Estimates for ideal, clean interfaces

With estimated r2SCAN+rVV10, we obtain for R-3m Sb(0001) on a Cmcm CaPtO3(010) substrate (remark: this method failed a lab check: work of separation) an interface separation energy of 0.8 J/m².
With estimated r2SCAN+rVV10, we obtain for Fd-3m LaMg2(110) on I41/amd Mo2N(001) an interface separation energy of 2.5 J/m².
Calculations on I41/amd MoB(001) on a Cmcm TaB(001) substrate with estimated r2SCAN+rVV10 yield an interface separation energy of 4.9 J/m².
With estimated r2SCAN+rVV10, we obtain for Im-3m Ra(100) on Pm-3m YPt3(100) an interface separation energy of 2.8 J/m².
Calculations on Cmcm ScGe(001) on a P-421m BaTe3(100) substrate with estimated r2SCAN+rVV10 (remark: this method failed a lab check: work of separation) yield an interface separation energy of 1.6 J/m².
With estimated r2SCAN+rVV10, we obtain for Fd-3m HfW2(100) on a Fm-3m Rh2P(110) substrate an interface separation energy of 4.6 J/m².
Calculations on Ibam V6Si5(011) on Pbam Bi2Al4O9(010) with estimated r2SCAN+rVV10 (remark: this method failed a lab check: work of separation) yield an interface separation energy of 1.1 J/m².
Calculations on Fm-3m Pt(110) on Pm-3m NdCd(110) with estimated r2SCAN+rVV10 yield an interface separation energy of 4.6 J/m².
With estimated r2SCAN+rVV10, we obtain for Fd-3m HfMo2(110) on a Pnma LaGaO3(100) substrate (remark: this method failed a lab check: work of separation) an interface separation energy of 3.1 J/m².
Calculations on P4/mbm YB4(100) on a P6/mmm TaB2(0001) substrate with estimated r2SCAN+rVV10 yield an interface separation energy of 3 J/m².
Calculations on C2/m TaAs2(20-1) on Fm-3m HfC(100) with estimated r2SCAN+rVV10 yield an interface separation energy of 1.4 J/m².
With estimated r2SCAN+rVV10, we obtain for P42/mnm MnO2(100) on a P-421m BaSe3(100) substrate an interface separation energy of 0.8 J/m².
Calculations on P4/mmm K2PtCl4(111) on a P-3m1 Pr2O2S(01-11) substrate with estimated r2SCAN+rVV10 yield an interface separation energy of 0.7 J/m².
Calculations on Fm-3m VH2(110) on a P63/mmc C(0001) substrate with estimated r2SCAN+rVV10 yield an interface separation energy of 0.7 J/m².
Calculations on Fm-3m K2O(111) on a F-43m SiGe(110) substrate with estimated r2SCAN+rVV10 yield an interface separation energy of 0.5 J/m².
Calculations on a film of Sr(001) on Si3N4(0001) (α-silicon nitride structure) with estimated r2SCAN+rVV10 (remark: this method failed its lab check) yield a work of interfacial separation per unit area of 1.8 J/m².
Calculations on Imma MgB7(010) on P-4m2 AlInAs2(112) [zincblende (110)] with estimated r2SCAN+rVV10 yield an interface separation energy of 2.5 J/m².
With estimated r2SCAN+rVV10, we obtain for P63mc MoN(11-20) on Pnnm FeP2(010) (remark: this method failed a lab check: work of separation) an interface separation energy of 2.8 J/m².
Calculations on Fddd TiGe2(001) on I-42m Cu2CdGeTe4(001) with estimated r2SCAN+rVV10 (remark: this method failed a lab check: work of separation) yield an interface separation energy of 1.2 J/m².
Calculations on Pm-3m TiIr3(111) on a C2/m TaSb2(10-1) substrate with estimated r2SCAN+rVV10 yield an interface separation energy of 2.5 J/m².
With estimated r2SCAN+rVV10, we obtain for F-43m InAs(110) on a P63/mmc BN(0001) substrate an interface separation energy of 0.3 J/m².
Calculations on C2/m MgV2O6(10-1) on R-3m RbLuO2(0001) with estimated r2SCAN+rVV10 yield an interface separation energy of 0.5 J/m².
With estimated r2SCAN+rVV10, we obtain for P63/mmc Ru(0001) on P63mc CdS(0001)B (remark: this method failed a lab check: work of separation) an interface separation energy of 2.7 J/m².
Calculations on Fddd TiSi2(010) on Fm-3m Co(100) with estimated r2SCAN+rVV10 yield an interface separation energy of 4.4 J/m².
With estimated r2SCAN+rVV10, we obtain for P6/mmm FeSn(0001) on a Pm-3m TaIr3(100) substrate an interface separation energy of 4.9 J/m².
Calculations on C2/m Pt3Si(10-1) on a P6/mmm NbAu2(10-11) substrate with estimated r2SCAN+rVV10 yield an interface separation energy of 3.1 J/m².
With estimated r2SCAN+rVV10, we obtain for Pnma Cr3C2(001) on a Pm-3m TbZn(110) substrate an interface separation energy of 3.5 J/m².
With estimated r2SCAN+rVV10, we obtain for Fm-3m Li2S(111) on a P-31m SrSb2O6(11-20) substrate an interface separation energy of 0.7 J/m².
With estimated r2SCAN+rVV10, we obtain for Pm-3m FeCo(110) on a Cmcm ZrTe5(010) substrate an interface separation energy of 1.3 J/m².
Calculations on P63/mmc TaS2(0001) on Pm-3m ScRh3(111) with estimated r2SCAN+rVV10 yield an interface separation energy of 2.6 J/m².
Calculations on Pm-3m YbHg(110) on F-43m ZnS(110) with estimated r2SCAN+rVV10 (remark: this method failed a lab check: work of separation) yield an interface separation energy of 1.5 J/m².
Calculations on Fm-3m YH2(111) on an I4/mcm Pt3Ge(101) substrate with estimated r2SCAN+rVV10 yield an interface separation energy of 2.8 J/m².